Properties predicted by machine learning (not first-principles results)

We ran ML-DFT-r2SCAN on monoclinic In<sub>2</sub>AlAsSe<sub>3</sub>(010) surface (No. 8) and found that its valence band maximum below the vacuum level is 5.7 eV.

When PbO (P4/nmm) is calculated with ML-r2SCAN+rVV10, the average linear thermal expansion coefficient at room temperature is 15 10⁻⁶/K.